Values estimated by a neural network for materials that may not exist:

ML-r2SCAN+U run on V₂Ni₂CaO₈ (R-3) finished: effective mass of a hole (m*h) = 4.4 m₀
ML-r2SCAN run on ordered Sn₀.₇₅Ge₀.₂₅S (R3) finished: effective mass of a hole (m*h) = 0.78 m₀
ML-r2SCAN+rVV10 run on SnAl₂Br₈ (C2/m) finished: effective mass of a hole (m*h) = 2.87 m₀
ML-r2SCAN+rVV10 run on Cd2BeTe3 (C2) finished: effective mass of a hole (m*h) = 0.53 m₀
ML-r2SCAN+rVV10, averaged at 300 K run on Li2Tb2AlSb5O16 (R-3) finished: ⟨mh*⟩ = 3.3 m₀
ML-r2SCAN run on MgCdGe₂As₄ (I-4) finished: effective mass of a hole (m*h) = 0.35 m₀
ML-r2SCAN run on Ag₃Cs₂₀Te₈As₃Se₈ (P2₁/m) finished: effective mass of a hole (m*h) = 5.4 m₀
ML-r2SCAN+U run on ZrCoBiO₅ (P-1) finished: effective mass of a hole (m*h) = 4.0 m₀
ML-r2SCAN+rVV10 run on K2PtI2Br4 (P63/mcm) finished: effective mass of a hole (m*h) = 1.52 m₀
ML-r2SCAN+U run on CrCo₅P₆O₂₄ (P1) finished: effective mass of a hole (m*h) = 11.5 m₀
ML-r2SCAN+U+rVV10 run on CrTl₂Br₄ (C2/m) finished: effective mass of a hole (m*h) = 2.81 m₀
ML-r2SCAN run on ScSr₂O₃F (P2₁3) finished: effective mass of a hole (m*h) = 3.9 m₀
ML-HSE06 with spin-orbit coupling where it matters, averaged at 300 K, over all directions run on cadmium aluminum selenide (I-4) finished: HSE06 mean hole effective mass mh* = 1.49 m₀
ML-r2SCAN+U run on Fe2AlVO6 (P1) finished: effective mass of a hole (m*h) = 11.9 m₀
ML-r2SCAN run on potassium pyrophosphate (P2₁/c) finished: effective mass of a hole (m*h) = 19.5 m₀
ML-r2SCAN+U run on Fe₂KGe₄O₁₂ (R3) finished: effective mass of a hole (m*h) = 11.0 m₀
ML-r2SCAN+U run on scandium chromite (P2₁3) finished: effective mass of a hole (m*h) = 9.5 m₀
ML-r2SCAN run on MgHfSe₃O₁₂ (P-1) finished: effective mass of a hole (m*h) = 11.5 m₀
ML-r2SCAN+rVV10 run on In₂Cd₃Cl₈ (C2/m) finished: effective mass of a hole (m*h) = 1.80 m₀
ML-r2SCAN run on CdLi₂P₄O₁₂ (P-1) finished: effective mass of a hole (m*h) = 8.6 m₀
ML-r2SCAN run on HgLa₂Br₂O₉ (P-1) finished: effective mass of a hole (m*h) = 6.0 m₀
ML-r2SCAN+rVV10 run on Sn₂SiO₄ (P2/c) finished: effective mass of a hole (m*h) = 1.60 m₀
ML-r2SCAN+rVV10 run on CsBa2PaS5 (Immm) finished: effective mass of a hole (m*h) = 1.33 m₀
ML-r2SCAN run on AlCuNa₂As₂ (Ibam) finished: effective mass of a hole (m*h) = 0.53 m₀
ML-HSE06 with spin-orbit coupling where it matters, averaged at 300 K, over all directions run on SnAg₂In₄Te₄Se₂ (Pmn2₁) finished: HSE06 mean hole effective mass mh* = 0.46 m₀
ML-r2SCAN+rVV10 run on K2H2Po (C2/c) finished: effective mass of a hole (m*h) = 3.7 m₀
ML-r2SCAN run on samarium niobate (P2/c) finished: effective mass of a hole (m*h) = 2.15 m₀
ML-r2SCAN+U run on VSr₃Si₂O₈ (P-3m1) finished: effective mass of a hole (m*h) = 7.3 m₀
ML-r2SCAN+rVV10 run on C₈H₁₀N₄O₅ (P-1) finished: effective mass of a hole (m*h) = 9.7 m₀
ML-r2SCAN+rVV10 run on thallium(III) selenide (C2/c) finished: effective mass of a hole (m*h) = 0.65 m₀
ML-r2SCAN, averaged at 300 K, over all directions run on BaCdTe2 (Pnma) finished: ⟨mh*⟩ = 0.68 m₀
ML-r2SCAN+U run on Fe₇VSrO₁₃ (C2/c) finished: effective mass of a hole (m*h) = 8.1 m₀